Compound	Space group	System	Functional	Remark	Result
Ge₄₇S₄₅Te₈ glass	-	-	ML-r2SCAN+rVV10	a learned potential made the glass	Young's modulus 30.8 GPa
PtAg5Cd4	P-1	(10-1) surface	ML-r2SCAN meta-GGA	-	work function 4.19 eV
Mg₃Nb₂O₇(OH)₂	I2₁3	-	ML-r2SCAN+U	-	estimated band gap 4.83 eV
Li6TeO2	P-3m1	-	ML-HSE06+D3	-	estimated band gap 3.30 eV